Estimates, from a fitted model

For each compound: ML-estimated refractive index; ML-estimated volume per atom [Å³/atom]; ML-estimated hardness [GPa]
SnCl, 2.51 29 0.57
CaZrNb<sub>2</sub>O<sub>8</sub>, 2.18 12.0 6.7
TiIn<sub>12</sub>S<sub>20</sub>, 2.77 23 2.52
Rb<sub>2</sub>Mg<sub>2</sub>Se<sub>3</sub>O<sub>12</sub>, 1.60 15.1 3.06
SrLi<sub>2</sub>W<sub>2</sub>O<sub>8</sub>, 1.90 12.5 4.38
Cu<sub>2</sub>CdI<sub>4</sub>, 2.27 33 0.99
Tl4SnCl6, 2.17 30 0.372
Yb<sub>0.49</sub>Er<sub>0.51</sub>PS<sub>4</sub>, 2.28 23 2.62
Ca<sub>3</sub>Sm<sub>2</sub>TeO<sub>5</sub>, 2.16 17.9 5.2
RbPrO<sub>2</sub>, 1.90 18.9 3.94
Sr<sub>3</sub>Rh<sub>2</sub>Ge<sub>3</sub>O<sub>12</sub>, 1.98 13.1 9.2
Cs<sub>2</sub>ZnS<sub>2</sub>O<sub>14</sub>H<sub>12</sub> Tutton's salt, 1.49 12.0 1.15
Rb2Mn2Se3O12, 1.69 15.5 2.82
Mn<sub>0.0095</sub>Fe<sub>1.05</sub>Ni<sub>0.0005</sub>H<sub>6</sub>Ge<sub>0.96</sub>O<sub>6</sub>, 1.70 8.2 2.70
Ca<sub>3</sub>In<sub>2</sub>P<sub>4</sub>, 3.07 24 4.26
K<sub>2</sub>NaSnF<sub>6</sub>, 1.41 16.1 2.63
Ba<sub>2</sub>IrTiO<sub>6</sub>, 1.55 13.1 9.9
MnIF, 1.92 24 1.33
CdSiSb<sub>2</sub>, 3.94 29 4.16
Mg3Hg2AsO4F7, 1.61 12.5 3.35
NH<sub>4</sub>CuI<sub>3</sub>, 2.16 20 1.15
Te<sub>2</sub>As<sub>2</sub>O, 4.21 25 1.57
Sr<sub>2</sub>GaClN<sub>2</sub>, 2.09 19.4 4.32
N<sub>2</sub>H<sub>12</sub>CdBr<sub>4</sub>O<sub>2</sub>, 1.69 13.1 0.70
Sr<sub>2</sub>Ge<sub>0.05</sub>Si<sub>0.95</sub>O<sub>4</sub>, 1.74 14.0 6.0
KAgC<sub>2</sub>O<sub>2</sub>, 1.80 16.3 2.23
Na<sub>2</sub>ZrO<sub>3</sub>, 1.84 12.6 4.47
Cl<sub>5</sub>RbTe, 1.86 31 0.61
CoH<sub>4</sub>Br<sub>3</sub>N (P6<sub>3</sub>/mmc, #194), 1.85 16.0 1.40
AlCCuBr<sub>4</sub>O, 1.75 28 1.46
Sr<sub>2</sub>ZnO<sub>3</sub>, 1.90 15.0 5.3
K0.8Li0.2MgF3, 1.39 12.4 2.26